Machine-learning estimates, not calculations

film of Be(0001) on CuInO₂(011̄2) by surrogate r2SCAN+rVV10 (remark: this method failed a lab check: work of separation) => interfacial work of separation 1.68 J m⁻²